Machine-learning estimates, not calculations

compound & space group & system & theory & remark & result \\
\hline
wurtzite AlN & - & interstitial Fe next to interstitial N & surrogate HSE06 & - & E_B (neutral) 2.52 eV \\
HfZrO4 & Pc & single Fe atom replacing Zr with Ca substituting for Hf as its nearest neighbour, an ordered alloy & estimated HSE06 & - & Fermi-level-dependent binding energy at mid-gap -0.14 eV \\
rhombohedral LaAlO3 & - & complex of N at an interstitial site and the Si_La substitutional defect at nearest-neighbour separation & ML-estimated HSE06 & shallow levels aren't counted & location of ε(+4/+3) above the valence band edge 0.99 eV \\
2H-WSe2 & - & complex of Sr on the W sublattice and one Si atom in place of a host W atom at nearest-neighbour separation & ML-HSE06 & shallow levels aren't counted & position of the -1/-2 level above the VBM 0.86 eV \\
wurtzite GaN & - & Hf on Ga's site next to interstitial Ga & ML-predicted HSE06 & - & binding energy of the neutral pair 0.65 eV \\
monoclinic HfO2 & - & 1NN complex of a vacancy left by a missing O atom with an extra Cu atom between lattice sites & surrogate HSE06 & shallow levels aren't counted & thermodynamic -2/-3 level above the valence band 5.59 eV \\
rutile SnO2 & P42/mnm & Mg_Sn-Se_O pair & ML-HSE06 & shallow levels aren't counted & transition level above valence band (-1/-2) 2.21 eV \\
monoclinic ZrO2 & P21/c & nearest-neighbor pair of yttrium at a zirconium site and indium on the zirconium site & ML-estimated HSE06 & - & binding energy when E_F lies at the host's own trapped hole's level 0.78 eV \\
ZnTe & F-43m & migration of interstitial C, zinc-blende, charge -2 & surrogate HSE06 & - & migration enthalpy 0.91 eV \\
ZrSiO4 & I41/amd & Ti on the Si sublattice and the Al_Si substitutional defect side by side & ML-estimated HSE06 & - & binding energy for Al_Si(0) + Ti_Si(0) → Al_Si–Ti_Si(0) 0.14 eV \\
crystalline InGaZnO4, with Ga and Zn ordered in rows & - & 0 state of Co(i) & ML-predicted r2SCAN & - & migration energy 0.29 eV \\
4H-SiC & - & complex of substitutional Ga on the C site and As at a site normally held by Si at nearest-neighbour separation & surrogate HSE06 & - & stabilization energy of the pair in As_Si(+1) + Ga_C(+1) → As_Si–Ga_C(+2) 0.16 eV \\
bixbyite In2O3 & - & single O vacancy and the Mo_In substitutional defect on neighbouring sites & ML-predicted HSE06 & - & binding energy of the complex formed via Mo_In(+3) + v_O(+2) → Mo_In–v_O(+5) -1.91 eV \\
alpha-SnO & - & N substituting for O as a nearest neighbour of Y on the Sn sublattice & surrogate HSE06 & - & binding energy (positive if they attract) (Fermi level at mid-gap) 0.33 eV \\
alpha-Al2O3 & R-3c & La_Al-Re_Al complex & surrogate HSE06 & - & charge-conserving binding energy for La_Al(0) + Re_Al(-2) + e⁻ → La_Al–Re_Al(-3) 0.61 eV \\
zinc-blende BAs & - & nearest-neighbor pair of substitutional S on the As sublattice and a Hf_B substitution & ML-predicted HSE06 & shallow levels aren't counted & location of ε(+2/0) above the valence band edge 0.99 eV \\
hexagonal La2O3 & - & Fe substituting for La beside C at a La site & ML-HSE06 & shallow levels aren't counted & transition level above valence band (-4/-6) 4.52 eV \\
BeO & P63mc & interstitial Cr in charge state 0, wurtzite & estimated r2SCAN & - & energy barrier for diffusion (excluding formation) 1.09 eV \\
zinc-blende GaAs & F-43m & Si on As's site next to Y on Ga's site & ML-HSE06 & - & complex binding energy, Si_As(-1) + Y_Ga(0) + h⁺ → Si_As–Y_Ga(0) 0.13 eV \\
beta-Ga2O3 & - & La on Ga's site next to a vacancy of O & ML-estimated HSE06 & - & charge-conserving binding energy for La_Ga(0) + v_O(+2) → La_Ga–v_O(+2) 0.8 eV \\
YOF & - & Y-site Nb with an adjacent Y vacancy [-1], rhombohedral & estimated HSE06 & - & activation energy for migration 3.45 eV \\
cubic InP & F-43m & substitutional O on the P sublattice next to interstitial F & ML-predicted HSE06 & - & energy lowering upon pairing, O_P(+1) + F_i(-1) → O_P–F_i(0) 1.23 eV \\
Y2O3 & - & S_O–V_O complex in charge state 0, bixbyite & estimated r2SCAN & - & energy barrier for diffusion (excluding formation) 2.9 eV \\
zincite (ZnO) & - & Cr at an interstitial site directly beside Zr substituting for Zn & ML-estimated HSE06 & - & fixed-charge binding energy for Zr_Zn(+2) + Cr_i(+3) → Zr_Zn–Cr_i(+5) -2.23 eV \\
silicon & - & Ca replacing a Si atom next to a Mn interstitial & estimated HSE06 & - & binding energy evaluated at the valence band's top 1.15 eV \\
YF3 & Pnma & Cr migration by the interstitial mechanism, orthorhombic, charge +1 & surrogate r2SCAN & - & migration barrier 1.33 eV \\
cubic BN & - & Fe on B's site next to Sr on B's site & ML-estimated HSE06 & - & charge-conserving binding energy for Fe_B(-1) + Sr_B(-1) → Fe_B–Sr_B(-2) -0.19 eV \\
TiO2 & P42/mnm & Fe_Ti–V_Ti pair in the -3 charge state, rutile & estimated HSE06 & - & long-range migration barrier 1.82 eV \\
α-quartz SiO2 & - & F_i defect paired with Y at a site normally held by Si at nearest-neighbour distance & ML-HSE06 & shallow levels aren't counted & transition level above valence band (-1/-2) 3.58 eV \\
bulk 2H-MoS2 & - & vacant molybdenum site paired with interstitial sodium & ML-estimated HSE06 & - & Fermi-level-dependent binding energy at the valence band's top 0.6 eV \\
TaC & Fm-3m & Mo_C + V_C complex, rock-salt & surrogate r2SCAN & - & migration barrier 5.65 eV \\
orthorhombic Si2N2O & - & substitutional O on the N sublattice paired with a S atom occupying an O site & ML-HSE06 & - & association energy for O_N(-3) + S_O(0) → O_N–S_O(-3) 0.8 eV \\